LuZrN2 (space group R-3m, rhombohedral)
functional: ML-DFT (r2SCAN)
Im ε_inter at ħω = 5 eV: 4.46

Ag3NbS4 (space group Pc, monoclinic)
functional: ML-DFT (r2SCAN)
highest piezoelectric harvester figure of merit: 0.51 GPa

SrH2Ru7O15 (space group P21, monoclinic)
functional: ML-DFT (r2SCAN)
vibrational energy at 0 K: 86 meV/atom

ZrCr2Se (space group Cmcm, orthorhombic)
functional: ML-DFT (r2SCAN)
elastic tensor component C33: 159 GPa

SrPrCuGaO5 (space group Cm, monoclinic)
functional: ML-DFT (r2SCAN)
Debye characteristic temperature: 432 K

β-ThCl4 (001) with a hexagonal BeO (10-10) overlayer
functional: ML-r²SCAN+rVV10 with HSE06 band edges
conduction band step from ThCl4 to BeO: 4.57 eV

BiI (space group Pm-3m, cubic)
functional: ML-DFT (r2SCAN)
ρ_0λ product: 18.8 ×10⁻¹⁶ Ω m²

Y2InFe (space group Cmcm, orthorhombic), Vac_Fe^{×}
functional: ML-DFT (r2SCAN)
M_tot(with vacancy) − M_tot(pristine): 0.990 Bohr magnetons